Estimated by a model fitted to DFT

Q: What does ML-predicted r2SCAN+rVV10 give for the SrZn₂As₂(101̄1)/CaMg₂As₂(101̄1) interface?
A: The interface separation energy is 1.27 J m-2.

Task: estimate the ML-predicted r2SCAN+rVV10 result for the Al(111)/TbMg(110) interface.
Answer: interface separation energy 1.85 J m-2

Task: estimate the ML-predicted r2SCAN+rVV10 result for Ag(111) on CaWO₄(112) (remark: this method failed a lab check: a work of adhesion's change between two substrates).
Answer: work of interfacial separation per unit area 0.58 J m-2

Q: What does ML-predicted r2SCAN+rVV10 give for the YbIn(110)/BiOBr(001) interface (remark: this method failed a lab check: work of separation)?
A: The interface separation energy is 0.69 J m-2.

Task: estimate the ML-predicted r2SCAN+rVV10 result for the Ca(100)/Mo₃Si(100) interface.
Answer: interface separation energy 2.29 J m-2

Q: What does ML-predicted r2SCAN+rVV10 give for P-6m2 TaN(11-20) on Amm2 BaTiO3(100) (remark: this method failed a lab check: work of separation)?
A: The interface separation energy is 3.09 J m-2.

Q: What does ML-predicted r2SCAN+rVV10 give for Cmcm Nb2B3(010) on P42/mnm RuO2(101)?
A: The interface separation energy is 4.33 J m-2.

Q: What does ML-predicted r2SCAN+rVV10 give for the Mo₂N(001)/Sr₂In₂O₅(100) interface (remark: this method failed a lab check: work of separation)?
A: The interface separation energy is 2.33 J m-2.

Task: estimate the ML-predicted r2SCAN+rVV10 result for the ZnIn₂Te₄(100)/TiPtGe(100) interface.
Answer: interface separation energy 1.43 J m-2

Task: estimate the ML-predicted r2SCAN+rVV10 result for Fm-3m ScAs(100) on P-3m1 Ce2N2Se(01-11) (remark: this method failed a lab check: work of separation).
Answer: interface separation energy 1.55 J m-2

Q: What does ML-predicted r2SCAN+rVV10 give for the BaMoO₃(100)/NbAu₂(112̄0) interface?
A: The interface separation energy is 2.29 J m-2.

Q: What does ML-predicted r2SCAN+rVV10 give for the Pt(110)/ScSe(100) interface?
A: The interface separation energy is 3.25 J m-2.

Q: What does ML-predicted r2SCAN+rVV10 give for Nb(110) on NbN(001) (rock salt structure) (remark: this method has passed no lab check, and failed one on pairs that react)?
A: The work of interfacial separation per unit area is 3.09 J m-2.

Task: estimate the ML-predicted r2SCAN+rVV10 result for Fm-3m Ag(100) on Cmc21 BaZnF4(010) (remark: this method failed a lab check: work of separation).
Answer: interface separation energy 0.46 J m-2

Q: What does ML-predicted r2SCAN+rVV10 give for Cu(111) on VSi₂(112̄1) (remark: this method has passed no lab check, and failed one on pairs that react)?
A: The work of interfacial separation per unit area is 3.2 J m-2.

Task: estimate the ML-predicted r2SCAN+rVV10 result for the NbB(111)/cubic CuI(110) interface (remark: this method failed a lab check: work of separation).
Answer: interface separation energy 1.54 J m-2

Q: What does ML-predicted r2SCAN+rVV10 give for the ZrH₂(101)/CuAu(110) interface?
A: The interface separation energy is 2.26 J m-2.

Q: What does ML-predicted r2SCAN+rVV10 give for the LaPb₃(110)/NbRuSb(110) interface (remark: this method failed a lab check: work of separation)?
A: The interface separation energy is 1.87 J m-2.

Q: What does ML-predicted r2SCAN+rVV10 give for the Y₃TaO₇(010)/Ag₂O₃(010) interface?
A: The interface separation energy is 1.54 J m-2.

Q: What does ML-predicted r2SCAN+rVV10 give for Sn(100) on Ta-ended TaN(10−11) (tungsten carbide structure) (remark: this method has passed no lab check, and failed one on pairs that react)?
A: The work of interfacial separation per unit area is 2.99 J m-2.

Q: What does ML-predicted r2SCAN+rVV10 give for R-3 ZnPdF6(0001) on R-3 Y6WO12(10-11)?
A: The interface separation energy is 2.32 J m-2.

Q: What does ML-predicted r2SCAN+rVV10 give for the MoSi₂(001)/LaOCl(001) interface (remark: this method failed a lab check: work of separation)?
A: The interface separation energy is 0.35 J m-2.

Q: What does ML-predicted r2SCAN+rVV10 give for the MgPd(110)/PtTe(0001) interface?
A: The interface separation energy is 1.29 J m-2.

Task: estimate the ML-predicted r2SCAN+rVV10 result for the TaS₂(0001)/KDyS₂(0001) interface (remark: this method failed a lab check: work of separation).
Answer: interface separation energy 0.42 J m-2

Q: What does ML-predicted r2SCAN+rVV10 give for I-4 Ni3P(100) on Cmcm InBr(010) (remark: this method failed a lab check: work of separation)?
A: The interface separation energy is 1.28 J m-2.

Task: estimate the ML-predicted r2SCAN+rVV10 result for Sr(111) on WB(112) (remark: this method has passed no lab check, and failed one on pairs that react).
Answer: work of interfacial separation per unit area 2.17 J m-2

Q: What does ML-predicted r2SCAN+rVV10 give for the Cd(0001)/LaRh(010) interface?
A: The interface separation energy is 1.5 J m-2.

Q: What does ML-predicted r2SCAN+rVV10 give for Pt(111) on ZrSi₂(001) (remark: this method has passed no lab check, and failed one on pairs that react)?
A: The work of interfacial separation per unit area is 4.59 J m-2.

Task: estimate the ML-predicted r2SCAN+rVV10 result for the hexagonal NbN(101̄0)/SrS₂(112) interface (remark: this method failed a lab check: work of separation).
Answer: interface separation energy 0.89 J m-2

Task: estimate the ML-predicted r2SCAN+rVV10 result for the Sr₄As₂O(001)/AlP(100) interface.
Answer: interface separation energy 1.44 J m-2

Task: estimate the ML-predicted r2SCAN+rVV10 result for the Ta(110)/BP(100) interface (remark: this method failed a lab check: work of separation).
Answer: interface separation energy 4.38 J m-2

Task: estimate the ML-predicted r2SCAN+rVV10 result for Fd-3m LaRh2(111) on R-3c Ni3C(10-14).
Answer: interface separation energy 3.31 J m-2